formula	theory	remark	result
bilayer MnC2N2S2	ML-r²SCAN+rVV10	this method failed a lab check	work of adhesion 0.225 J/m2
1L Bi<sub>2</sub>Te<sub>3</sub>/Cd(0001)	ML-r²SCAN+rVV10	-	ideal work of separation (unrelaxed) 0.47 J/m2